Surrogate-model predictions for materials that may not exist (not simulated directly).

Q: What does ML-r2SCAN give for the (001) surface plane of Al₄Au₈La in I4/mmm, no. 139?
A: The work function is 4.43 eV.

Task: estimate the ML-r²SCAN+rVV10 result for the (301) surface of KBaSbS4 in Pnma.
Answer: specific surface energy 0.39 J m-2